compound, functional, interface energy [J/m²]
ScGa on Ga2AsSb(001), ML-r2SCAN, -0.14
interface between Nb5Si3 and Ge (110), ML-r2SCAN, 1.19
Lu5Si3 on Ga2AsSb(110), ML-r2SCAN, -0.28
interface between YRh and AlN (000-1), ML-r2SCAN, 1.67
interface between HfSi and Ga2AsSb (110), ML-r2SCAN, 1.04
interface between Ru2Si and α-Ga2O3 (11-20), ML-r2SCAN, 0.91
interface between CaSi and InGaAs2 (001), ML-r2SCAN, -0.63
interface between LaSi and BeTe (110), ML-r2SCAN, -0.92